| crystal | symmetry | system | functional | result |
|---|---|---|---|---|
| Ba2MgSi2Se7 | C2/c | at 300 K | ML-r²SCAN | thermal diffusivity of the lattice 0.8 mm²/s |
| Sr2Rh3AgGa4 | P-4m2 | - | ML-r²SCAN | interband ε_2 at 1.5 eV 20 |